# Values estimated by a neural network for known or invented materials (not calculations)

We ran ML-r2SCAN meta-GGA on PtSb (space group Pnma) and found that its mass density is 12.9 g/cc.
When Ca4Pu3Zn2O12 (space group P4212) is calculated with ML-r2SCAN meta-GGA, the mass density is 6.59 g/cc.